{"compound": "Ba₂Y₄H₁₃ (031) surface", "space_group": "Pmmm, #47", "method": "ML-r2SCAN", "surface energy per unit area [J/m^2]": 0.69}
{"compound": "Ca₁₃Ag₂", "space_group": "P-1, #2", "method": "ML-r2SCAN", "rigidity modulus [GPa]": 8.5}
{"compound": "CsKPtS₂ (130) surface", "space_group": "Imm2, #44", "method": "ML-r2SCAN+rVV10", "valence band maximum below the vacuum level [eV]": 3.18}
{"compound": "FeSe₂", "space_group": "Pnnm, #58", "system": "I at the Se position", "method": "ML-r2SCAN with HSE06 band edges", "remark": "further charges may be stable", "acceptor ionization energy (-1/0) [eV]": 1.47}
{"compound": "R-3c Al2O3(11-23) on F-43m AlP(110)", "method": "ML-r2SCAN+rVV10", "remark": "this method failed a lab check", "work of separation per unit area [J/m^2]": 1.37}
{"compound": "Sc₃GeS₂", "space_group": "P-3m1, #164", "system": "neutral Sc-site vacancy, under scandium-rich conditions", "method": "ML-r2SCAN+rVV10", "formation energy [eV]": 2.36}
{"compound": "I4/mmm Sr4As2O(110) on Cmcm Ta3N5(001)", "method": "ML-r2SCAN+rVV10 with HSE06 band edges", "valence band offset ΔEv (positive if lower in the substrate) [eV]": 1.29}
{"compound": "NdMoIr (001) surface", "space_group": "P4/nmm, #129", "method": "ML-r2SCAN", "work function φ [eV]": 2.50}
{"compound": "Ag₅Zn₆Ga", "space_group": "Immm, #71", "method": "ML-r2SCAN", "compression modulus [GPa]": 101}
{"compound": "CoS₂(100)/TlInSe₂(100), fit 3", "method": "ML-r2SCAN+rVV10", "remark": "this method failed a lab check", "work of separation per unit area [J/m^2]": 0.38}
{"compound": "Fe₃Sc₂Si₃", "space_group": "I-42d, #122", "method": "ML-r2SCAN", "predicted energy band gap [eV]": 0.00}
{"compound": "Rh alloyed with Pt (T = 400 K)", "method": "ML-r2SCAN", "grain-boundary segregation free energy ΔG_seg [eV]": -0.23}
{"compound": "Ag(001) on CaCO₃(10−14) (calcite type)", "method": "ML-r2SCAN+rVV10 with HSE06 band edges", "φBn [eV]": 3.50}
{"compound": "PtTi gate on a-HfO₂", "method": "ML-r2SCAN", "remark": "a learned potential made the glass", "unrelaxed Wad [J/m^2]": 3.34}
{"compound": "Ni₅Cu(PO₄)₆", "space_group": "R3, #146", "method": "ML-r2SCAN+U", "effective mass of a hole (m*h) [m_0]": 10.2}
{"compound": "RuO₂(100)/PtS(110), fit 3", "method": "ML-r2SCAN+rVV10", "remark": "this method failed a lab check", "work of separation per unit area [J/m^2]": 1.09}
{"compound": "Ca₂Ga₂Se₂S₃", "space_group": "P-3m1, #164", "method": "ML-G0W0 with spin-orbit coupling", "predicted energy band gap [eV]": 2.24}
{"compound": "BaAl₂Si₂ (011) surface", "space_group": "Cmcm, #63", "method": "ML-r2SCAN", "surface energy per unit area [J/m^2]": 0.77}
{"compound": "CoAl(110)/BaAgP(11-20) stack, fit 4", "method": "ML-r2SCAN+rVV10 with HSE06 band edges", "remark": "this method failed a lab check", "φBn [eV]": 0.21}
{"compound": "Cu2MgSiTeS3", "space_group": "Cm", "method": "ML-r2SCAN", "low-frequency dielectric constant": 9.0}
{"compound": "Ca₃Ag₄Ga₄ (001) surface", "space_group": "Immm, #71", "method": "ML-r2SCAN", "work function φ [eV]": 3.30}
{"compound": "LaPdIn₅", "space_group": "P4/mmm, #123", "system": "neutral In-site vacancy, under indium-rich conditions", "method": "ML-PBEsol", "formation energy [eV]": 0.89}
{"compound": "InSb(110)/La₂Hf₂O₇(110)", "method": "ML-r2SCAN+rVV10", "remark": "this method failed a lab check", "work of separation per unit area [J/m^2]": 0.38}
{"compound": "β-Al0.5In0.25Ga1.25O3/β-AlIn0.5Ga0.5O3 on β-Ga2O3(001)", "method": "an ML model of a dielectric-dependent hybrid+SOC", "remark": "this method failed a lab check", "conduction band offset ΔEc (positive if lower in the first layer) [eV]": -0.06}